Estimated by a model fitted to DFT

The N_O-S_O pair in polar orthorhombic HfO2 was studied in estimated HSE06, where its binding energy (positive if they attract) (N_O(+3) + S_O(+2) → N_O–S_O(+5)) equals 1.26 eV.